Task: estimate the ML-r²SCAN with HSE06's shift result for melt-quenched amorphous Sb24Ge7S50In19 (remark: a learned potential made the glass; this method failed a lab check).
Answer: predicted Tauc gap 1.03 eV

Task: estimate the ML-r²SCAN with HSE06's shift result for melt-quenched amorphous 62.6Ta2O5–11.3Al2O3–19.1ZrO2–7BaO (mol%) (remark: a learned potential made the glass; this method failed a lab check).
Answer: predicted Tauc gap 4.76 eV

Task: estimate the ML-r²SCAN with HSE06's shift result for melt-quenched amorphous 56HfO2–40ZrO2–4SiO2 (mol%) (remark: a learned potential made the glass; this method failed a lab check).
Answer: predicted Tauc gap 5.25 eV

Task: estimate the ML-r²SCAN with HSE06's shift result for amorphous Pd89Te11 oxide (remark: a learned potential made the glass; this method failed a lab check).
Answer: predicted Tauc gap 3.20 eV

Q: What does ML-r²SCAN with HSE06's shift give for melt-quenched amorphous 54.9SiO2–35.2TeO2–9.9Ta2O5 (mol%) (remark: a learned potential made the glass; this method failed a lab check)?
A: The predicted Tauc gap is 4.16 eV.

Task: estimate the ML-r²SCAN with HSE06's shift result for melt-quenched amorphous Si46Ge10Se44 (remark: a learned potential made the glass; this method failed a lab check).
Answer: predicted Tauc gap 1.59 eV

Q: What does ML-r²SCAN with HSE06's shift give for melt-quenched amorphous 29.5La2O3–56.1TiO2–14.4Ta2O5 (mol%) (remark: a learned potential made the glass; this method failed a lab check)?
A: The predicted Tauc gap is 4.53 eV.

Task: estimate the ML-r²SCAN with HSE06's shift result for melt-quenched amorphous 57.1ZnO–25.7In2O3–17.1Ga2O3 (mol%) (remark: a learned potential made the glass; this method failed a lab check).
Answer: predicted Tauc gap 2.24 eV

Task: estimate the ML-r²SCAN with HSE06's shift result for a-Si20As7Sb6Ti67 (remark: a learned potential made the glass; this method failed a lab check).
Answer: predicted Tauc gap 2.93 eV

Q: What does ML-r²SCAN with HSE06's shift give for amorphous Zr66Mg34 oxynitride with 20% N (remark: a learned potential made the glass; this method failed a lab check)?
A: The predicted Tauc gap is 3.78 eV.

Task: estimate the ML-r²SCAN with HSE06's shift result for melt-quenched amorphous 88.4HfO2–5.3Ta2O5–6.3ZrO2 (mol%) (remark: a learned potential made the glass; this method failed a lab check).
Answer: predicted Tauc gap 5.11 eV

Task: estimate the ML-r²SCAN with HSE06's shift result for melt-quenched amorphous 76.5SiO2–23.5Ga2O3 (mol%) (remark: a learned potential made the glass; this method failed a lab check).
Answer: predicted Tauc gap 4.83 eV

Q: What does ML-r²SCAN with HSE06's shift give for melt-quenched amorphous Si0.76Hf0.24O1.063N0.624 (remark: a learned potential made the glass; this method failed a lab check)?
A: The predicted Tauc gap is 4.37 eV.

Task: estimate the ML-r²SCAN with HSE06's shift result for amorphous Ge19Ag7Te74 (remark: a learned potential made the glass; this method failed a lab check).
Answer: predicted Tauc gap 0.41 eV

Task: estimate the ML-r²SCAN with HSE06's shift result for amorphous Hf45Ta11Te44 (remark: a learned potential made the glass; this method failed a lab check).
Answer: predicted Tauc gap 2.08 eV

Task: estimate the ML-r²SCAN with HSE06's shift result for amorphous Sr48Y38Hf14 oxide (remark: a learned potential made the glass; this method failed a lab check).
Answer: predicted Tauc gap 4.78 eV

Q: What does ML-r²SCAN with HSE06's shift give for melt-quenched amorphous Sb21Ag4Se42Te33 (remark: a learned potential made the glass; this method failed a lab check)?
A: The predicted Tauc gap is 0.72 eV.

Task: estimate the ML-r²SCAN with HSE06's shift result for melt-quenched amorphous Ge51Se28Te21 (remark: a learned potential made the glass; this method failed a lab check).
Answer: predicted Tauc gap 0.54 eV

Q: What does ML-r²SCAN with HSE06's shift give for melt-quenched amorphous Sb46Se45S9 (remark: a learned potential made the glass; this method failed a lab check)?
A: The predicted Tauc gap is 1.14 eV.

Task: estimate the ML-r²SCAN with HSE06's shift result for melt-quenched amorphous 82.8TeO2–7.5Nb2O5–9.7HfO2 (mol%) (remark: a learned potential made the glass; this method failed a lab check).
Answer: predicted Tauc gap 3.60 eV

Task: estimate the ML-r²SCAN with HSE06's shift result for amorphous Ta29Al46Se25 (remark: a learned potential made the glass; this method failed a lab check).
Answer: predicted Tauc gap 2.31 eV

Task: estimate the ML-r²SCAN with HSE06's shift result for amorphous La49W35Hf8Te8 oxide (remark: a learned potential made the glass; this method failed a lab check).
Answer: predicted Tauc gap 4.29 eV

Task: estimate the ML-r²SCAN with HSE06's shift result for melt-quenched amorphous Al15Te69P16 (remark: a learned potential made the glass; this method failed a lab check).
Answer: predicted Tauc gap 0.67 eV

Task: estimate the ML-r²SCAN with HSE06's shift result for amorphous Ti59Al30Ni11 oxide (remark: a learned potential made the glass; this method failed a lab check).
Answer: predicted Tauc gap 4.07 eV